Estimates for ideal, clean interfaces

Q: What does surrogate r²SCAN+rVV10 give for LaOF (100) covered by Ni₂Si (001) (remark: this method failed a lab check: work of separation)?
A: The interface separation energy is 1.05 J m⁻².

Task: estimate the surrogate r²SCAN+rVV10 result for Mg (0001) covered by Pd₇Se₂ (101̄).
Answer: interface separation energy 2.86 J m⁻²

Task: estimate the surrogate r²SCAN+rVV10 result for CoAl(110) on TiAl-ended Ti3AlC(001) (antiperovskite structure) (remark: this method has passed no lab check, and failed one on pairs that react).
Answer: work of interfacial separation per unit area 3.46 J m⁻²

Task: estimate the surrogate r²SCAN+rVV10 result for ZrSiSe (001) covered by ZrNi₃ (101̄1).
Answer: interface separation energy 1.91 J m⁻²

Task: estimate the surrogate r²SCAN+rVV10 result for ZrSi₂ (010) covered by Ra (110).
Answer: interface separation energy 1.93 J m⁻²

Task: estimate the surrogate r²SCAN+rVV10 result for HgCdO₂ (111̄) covered by YGe₃ (010) (remark: this method failed a lab check: work of separation).
Answer: interface separation energy 3.31 J m⁻²

Task: estimate the surrogate r²SCAN+rVV10 result for AgAlO₂ (101̄0) covered by IrSi (010) (remark: this method failed a lab check: work of separation).
Answer: interface separation energy 2.6 J m⁻²

Q: What does surrogate r²SCAN+rVV10 give for an Y (0001)/AlPO₄ (101̄2) (berlinite type) stack (remark: this method failed a lab check: a work of adhesion's change between two substrates)?
A: The work of interfacial separation per unit area is 1.94 J m⁻².

Task: estimate the surrogate r²SCAN+rVV10 result for Ni(111) on Al2SiO5(001) (andalusite structure) (remark: this method failed a lab check: a work of adhesion's change between two substrates).
Answer: work of interfacial separation per unit area 1.08 J m⁻²

Q: What does surrogate r²SCAN+rVV10 give for Li₃Sb (111) covered by MoB₂ (101̄4) (remark: this method failed a lab check: work of separation)?
A: The interface separation energy is 1.53 J m⁻².

Task: estimate the surrogate r²SCAN+rVV10 result for ScAlN₂ (010) [wurtzite (10-10)] covered by SrCaSi (001).
Answer: interface separation energy 1.27 J m⁻²

Q: What does surrogate r²SCAN+rVV10 give for Fm-3m TbTe(100) on P6/mmm TaB2(10-12)?
A: The interface separation energy is 1.96 J m⁻².

Q: What does surrogate r²SCAN+rVV10 give for Fm-3m Al(111) on Fm-3m K2SnCl6(110) (remark: this method failed a lab check: work of separation)?
A: The interface separation energy is 0.58 J m⁻².

Task: estimate the surrogate r²SCAN+rVV10 result for CaZrO₃ (100) covered by KNbO₃ (010).
Answer: interface separation energy 2.7 J m⁻²

Q: What does surrogate r²SCAN+rVV10 give for Ti₅Te₄ (110) covered by Na (100)?
A: The interface separation energy is 0.56 J m⁻².

Task: estimate the surrogate r²SCAN+rVV10 result for a Rh (111)/Mo₂C (101) (ζ-Fe2N type) stack (remark: this method has passed no lab check, and failed one on pairs that react).
Answer: work of interfacial separation per unit area 4.53 J m⁻²